Estimates from a network trained on simulations (not first-principles results):

Crystal; Space group; System; Method; Result
Rb₃AlO₃; C2/m, no. 12; evaluated at temperature T = 300 K; ML-DFT-r2SCAN; median heat-carrier MFP 4.6 nm
Hg2SnS3; Cc; -; ML-DFT-r2SCAN; bulk-to-shear modulus ratio 2.62
AgBiO₂; R3̄m, no. 166; -; ML-DFT-r2SCAN; average longitudinal optical (LO) phonon energy 43.2 meV
K₃SrNb₂HO₈; Pmc2₁, no. 26; -; ML-DFT-r2SCAN; ionic dielectric constant ε_ion 8.4